DyGaSb2 [C2221, #20]
functional: ML-r2SCAN+rVV10
imaginary part of the interband dielectric function at 5 eV: 9

Co3Ti2Zn [P-3m1, #164]
functional: ML-r2SCAN meta-GGA
modulus of elasticity: 229 GPa

AuCeHg [P-62m, #189]
functional: ML-r2SCAN meta-GGA
Q_LSP (−ε′/ε″) at 633 nm: 0.2

Si0.9375Ge0.0625/In0.375Al0.625P on Ge(110)
functional: ML-HSE06 with spin–orbit coupling
estimated bandgap of Si0.9375Ge0.0625: 0.9 eV